A fitted model's guesses for possibly hypothetical materials (not calculations)

ML-r2SCAN run on LuAgCs2F6 (Fm-3m, #225) finished: predicted band gap Eg = 3.78 eV